| Compound | Method | Electron barrier height [eV] |
|---|---|---|
| Pt(111)/LaAlO3(10−14) (rhombohedral perovskite type) | ML-r²SCAN+rVV10 with HSE06 band edges | 2.38 |
| AgMg(110) on NaCl(001) (rock salt structure) | ML-r²SCAN+rVV10 with HSE06 band edges | 2.38 |
| TiN(001) on KTaO3(110) (cubic perovskite structure) | ML-r²SCAN+rVV10 with HSE06 band edges | -0.65 |
| RuAl(110) on MgF2(100) (rutile structure) | ML-r²SCAN+rVV10 with HSE06 band edges | 2.78 |
| Ru(0001)/Ga2O3(11−20) (corundum structure) | ML-r²SCAN+rVV10 with HSE06 band edges | 1.08 |
| TiAl(101)/LiYF4(112) (scheelite type) | ML-r²SCAN+rVV10 with HSE06 band edges | 3.41 |
| CuPd(110)/BaO(001) (rock salt type) | ML-r²SCAN+rVV10 with HSE06 band edges | 1.80 |
| Cu(001)/Mg2SiO4(100) (olivine type) | ML-r²SCAN+rVV10 with HSE06 band edges | 3.30 |
| Co(0001)/CaWO4(001) (scheelite type) | ML-r²SCAN+rVV10 with HSE06 band edges | 1.36 |
| Rh(111) on SiC(110) (zinc blende structure) | ML-r²SCAN+rVV10 with HSE06 band edges | 0.90 |
| Ni(111) on CaCO3(10−14) (calcite structure) | ML-r²SCAN+rVV10 with HSE06 band edges | 3.71 |
| W(110)/ZrO2(101) (tetragonal zirconia structure) | ML-r²SCAN+rVV10 with HSE06 band edges | 1.65 |
| TiAl(101)/HfO2(001) (tetragonal zirconia structure) | ML-r²SCAN+rVV10 with HSE06 band edges | 1.47 |
| Co(0001)/SrSnO3(001) (orthorhombic perovskite type) | ML-r²SCAN+rVV10 with HSE06 band edges | 0.19 |
| TiN(001)/YF3(111) (β-YF3 type) | ML-r²SCAN+rVV10 with HSE06 band edges | 2.74 |
| NiAl(110)/WO3(−101) (monoclinic tungsten trioxide type) | ML-r²SCAN+rVV10 with HSE06 band edges | -0.09 |
| Pt3Sn(111) on YAlO3(100) (orthorhombic perovskite structure) | ML-r²SCAN+rVV10 with HSE06 band edges | 3.87 |
| Pt(111)/KBr(110) (rock salt type) | ML-r²SCAN+rVV10 with HSE06 band edges | 2.92 |
| Pd(111)/NaCl(110) (rock salt type) | ML-r²SCAN+rVV10 with HSE06 band edges | 3.08 |
| Pt(111)/YTaO4(−111) (M′-fergusonite type) | ML-r²SCAN+rVV10 with HSE06 band edges | 2.65 |
| Ag(111)/SrO-terminated SrTiO3(001) (cubic perovskite type) | ML-r²SCAN+rVV10 with HSE06 band edges | 1.64 |
| Pd(111)/HfO2(001) (tetragonal zirconia structure) | ML-r²SCAN+rVV10 with HSE06 band edges | 2.37 |
| Ca(111) on TiO2-ended SrTiO3(001) (cubic perovskite structure) | ML-r²SCAN+rVV10 with HSE06 band edges | -0.13 |
| TiN(001) on HfO2(101) (tetragonal zirconia structure) | ML-r²SCAN+rVV10 with HSE06 band edges | 1.64 |
| Sb(0001)/HfSiO4(100) (zircon type) | ML-r²SCAN+rVV10 with HSE06 band edges | 2.67 |
| Fe(110)/Hf-terminated SrHfO3(101) (orthorhombic perovskite type) | ML-r²SCAN+rVV10 with HSE06 band edges | 2.41 |
| Ti(0001) on Hf-ended SrHfO3(010) (orthorhombic perovskite structure) | ML-r²SCAN+rVV10 with HSE06 band edges | 1.45 |
| Au(111)/Ca-terminated CaZrO3(010) (orthorhombic perovskite type) | ML-r²SCAN+rVV10 with HSE06 band edges | 3.02 |
| Cu3Au(111)/SrMoO4(112) (scheelite type) | ML-r²SCAN+rVV10 with HSE06 band edges | 1.23 |
| Sb(0001)/KCl(110) (rock salt type) | ML-r²SCAN+rVV10 with HSE06 band edges | 3.51 |
| CuAu(101)/Al2O3(01−12) (corundum structure) | ML-r²SCAN+rVV10 with HSE06 band edges | 4.38 |
| Tl(0001) on NaTaO3(010) (orthorhombic perovskite structure) | ML-r²SCAN+rVV10 with HSE06 band edges | 0.43 |